Estimated by a model fitted to DFT

[ML-estimated r2SCAN+rVV10] Fd-3m HfW2(111) on Cmcm Zr3AlN(010): W_sep = 4.7 J/m^2
[ML-estimated r2SCAN+rVV10] P42/mnm ZnF2(101) on I-42m Cu2HgSiTe4(110): W_sep = 0.4 J/m^2
[ML-estimated r2SCAN+rVV10] Pm-3m TmAu(110) on R32 Ni3Se2(01-12): W_sep = 2.3 J/m^2
[ML-estimated r2SCAN+rVV10] hexagonal ScTe(10-11) deposited on CsCl-type LiTl(110): W_sep = 1 J/m^2
[ML-estimated r2SCAN+rVV10] tetragonal Mn3Ga(001) deposited on bcc K(100): W_sep = 0.9 J/m^2
[ML-estimated r2SCAN+rVV10] rock-salt CdO(100) deposited on orthorhombic antiperovskite Ba3GeO(010): W_sep = 1 J/m^2
[ML-estimated r2SCAN+rVV10] Pnma Pt3Ge2(001) on R-3m RbNdS2(0001) (remark: this method failed a lab check: work of separation): W_sep = 0.4 J/m^2
[ML-estimated r2SCAN+rVV10] P6/mmm ZrB2(10-11) on P42/mnm RuO2(110): W_sep = 3.2 J/m^2
[ML-estimated r2SCAN+rVV10] B27-TiB(101) deposited on orthorhombic Li2PdO2(001) (remark: this method failed a lab check: work of separation): W_sep = 3.4 J/m^2
[ML-estimated r2SCAN+rVV10] orthorhombic ZrPtGe(001) deposited on CaCu5-type ThIr5(10-10): W_sep = 3.9 J/m^2
[ML-estimated r2SCAN+rVV10] tetragonal Sn(110) deposited on antifluorite Rh2P(110): W_sep = 2.4 J/m^2
[ML-estimated r2SCAN+rVV10] orthorhombic FeAl6(100) deposited on fcc Pb(100): W_sep = 1.2 J/m^2